a-Ge0.51Sb0.2S0.29
functional: ML-r²SCAN+rVV10
remark: a learned potential made the glass
average bond length: 2.50 Å

CoNiPt2 (space group Pm)
functional: ML-r²SCAN
stiffness matrix element C13: 152 GPa

IrNaO6Pd (space group #163)
functional: ML-r²SCAN
volume dependence of the magnetic moment, ∂ln m/∂ln V: 0.1

BC24Co7Zr32 (space group #123)
functional: ML-r²SCAN
cohesive energy per atom: 7.1 eV/atom